Estimated by a model fitted to DFT

Calculations on cubic LaCd(111) on a rhombohedral Al2O3(0001) substrate with ML-r²SCAN+rVV10 (remark: this method failed a lab check: work of separation) yield a work of separation of 2.04 J/m².
Calculations on cubic TiW(110) [bcc (110)] on a tetragonal Cu2CdGeTe4(103) substrate with ML-r²SCAN+rVV10 (remark: this method failed a lab check: work of separation) yield a work of separation of 2.66 J/m².